ML-r2SCAN with hybrid band edges predicts that Ta₀.₇Sc₀.₃O₂.₂ deposited on monolayer MoSe₂ (remark: a learned potential made the glass; this method failed a lab check) has a conduction-edge offset (Ta₀.₇Sc₀.₃O₂.₂ relative to MoSe₂) of 1.1 eV.

ML-r2SCAN with hybrid band edges predicts that B₀.₈Ta₀.₂O₁.₇ deposited on Ge (remark: a learned potential made the glass; this method failed a lab check) has a conduction-edge offset (B₀.₈Ta₀.₂O₁.₇ relative to Ge) of 2.8 eV.

ML-r2SCAN with hybrid band edges gives amorphous Nb2Hf2O9 on GaN (remark: a learned potential made the glass; this method failed a lab check) a conduction-edge offset (Nb₂Hf₂O₉ relative to GaN) of 1.0 eV.

ML-r2SCAN with hybrid band edges predicts that Sr₀.₇La₀.₃O₁.₅₉N₀.₁₈ deposited on monolayer MoS₂ (remark: a learned potential made the glass; this method failed a lab check) has a conduction-edge offset (Sr₀.₇La₀.₃O₁.₅₉N₀.₁₈ relative to MoS₂) of 2.9 eV.

ML-r2SCAN with hybrid band edges predicts that YTaO₄ deposited on Ge (remark: a learned potential made the glass; this method failed a lab check) has a conduction-edge offset (YTaO₄ relative to Ge) of 2.2 eV.

ML-r2SCAN with hybrid band edges predicts that Ba₀.₇Al₀.₃O₁.₁₅ deposited on monolayer WS₂ (remark: a learned potential made the glass; this method failed a lab check) has a conduction-edge offset (Ba₀.₇Al₀.₃O₁.₁₅ relative to WS₂) of 3.1 eV.

ML-r2SCAN with hybrid band edges predicts that Zr₀.₈Ge₀.₂O₂ deposited on 4H-SiC (remark: a learned potential made the glass; this method failed a lab check) has a conduction-edge offset (Zr₀.₈Ge₀.₂O₂ relative to 4H-SiC) of 0.6 eV.

ML-r2SCAN with hybrid band edges gives Si₀.₅B₀.₅O₁.₅N₀.₁₇ deposited on GaN (remark: a learned potential made the glass; this method failed a lab check) a conduction-edge offset (Si₀.₅B₀.₅O₁.₅N₀.₁₇ relative to GaN) of 4.3 eV.